Values estimated by a neural network for known or invented materials (not calculations)

ML-r2SCAN+rVV10 run on BaSc2SiGe2O10 (Pm) finished: magnetization M = 0.00 μB per atom
ML-r²SCAN run on Ca3Al8NpO16 (P2, no. 3) finished: magnetization M = 0.11 μB per atom